Estimates for ideal, clean interfaces

C2/c Ta6S(001) on Pbcn W2C(010); ML-r2SCAN+rVV10; work of separation W_sep: 5.82 J/m²
P6₃/mmc Ti₃AlC₂(0001) covered by Cmcm ScSi(010); ML-r2SCAN+rVV10; work of separation W_sep: 2.81 J/m²
I-42d CuAlTe₂(001) covered by Pm-3m ScAl₃(100); ML-r2SCAN+rVV10 (remark: this method failed a lab check: work of separation); work of separation W_sep: 1.5 J/m²
Pd(001)/PbWO₄(001); ML-r2SCAN+rVV10 (remark: this method failed a lab check: a work of adhesion's change between two substrates); work of separation W_sep: 0.94 J/m²
Fm-3m CaF₂(111) covered by R-3m Bi(0001); ML-r2SCAN+rVV10 (remark: this method failed a lab check: work of separation); work of separation W_sep: 0.24 J/m²
R-3c InF₃(01-12) covered by Cmcm Ta₃N₅(001); ML-r2SCAN+rVV10; work of separation W_sep: 1.14 J/m²
I4/mmm WSi₂(110) covered by Fm-3m TaN(100); ML-r2SCAN+rVV10; work of separation W_sep: 3.19 J/m²
R-3c InF3(10-14) on P42/mnm NiF2(100); ML-r2SCAN+rVV10; work of separation W_sep: 1.22 J/m²
I41md TaP(101) on P41212 Ti5Si4(100); ML-r2SCAN+rVV10; work of separation W_sep: 3.82 J/m²
Pm-3m YZn(100) on P-3m1 Co2AlSi2(11-20); ML-r2SCAN+rVV10; work of separation W_sep: 2.98 J/m²
Fd-3m Pd₁₃Te₃(111) covered by Fm-3m Ni(111); ML-r2SCAN+rVV10; work of separation W_sep: 3.04 J/m²
Pnma SrZrO₃(001) covered by Pnma Sb₂Se₃(100); ML-r2SCAN+rVV10; work of separation W_sep: 0.57 J/m²
In(101)/rutile-type GeO₂(100); ML-r2SCAN+rVV10 (remark: this method failed a lab check: a work of adhesion's change between two substrates); work of separation W_sep: 0.52 J/m²
Ta(110) on OsB2(110) (ruthenium diboride structure); ML-r2SCAN+rVV10 (remark: this method has passed no lab check, and failed one on pairs that react); work of separation W_sep: 5.38 J/m²
P42/mnm ZnF2(101) on I-42d CuInTe2(110); ML-r2SCAN+rVV10; work of separation W_sep: 0.44 J/m²
P63/mmc Ti2GaN(10-10) on Pm-3m MgAu(110); ML-r2SCAN+rVV10; work of separation W_sep: 1.33 J/m²
F-43m GaN(100) on F-43m ZnTe(110); ML-r2SCAN+rVV10; work of separation W_sep: 1.8 J/m²
P4/mmm TiAl(101) on P63/mmc Ho(10-10); ML-r2SCAN+rVV10; work of separation W_sep: 2.82 J/m²
Pm-3m BaZrO₃(100) covered by R-3 CaSnF₆(11-20); ML-r2SCAN+rVV10; work of separation W_sep: 0.76 J/m²
I4₁md NbAs(001) covered by C2/m TaAs₂(10-1); ML-r2SCAN+rVV10; work of separation W_sep: 3.31 J/m²
P63/mmc Ti2AlN(0001) on Immm LiC(011); ML-r2SCAN+rVV10 (remark: this method failed a lab check: work of separation); work of separation W_sep: 2.53 J/m²
P-31m BaSb₂O₆(10-12) covered by P4/nmm InBi(001); ML-r2SCAN+rVV10 (remark: this method failed a lab check: work of separation); work of separation W_sep: 0.45 J/m²
Fm-3m PtIn₂(111) covered by P6₃/mcm Nb₅N₆(0001); ML-r2SCAN+rVV10; work of separation W_sep: 1.97 J/m²
Fm-3m TbAs(100) covered by Fm-3m ThP(100); ML-r2SCAN+rVV10; work of separation W_sep: 1.81 J/m²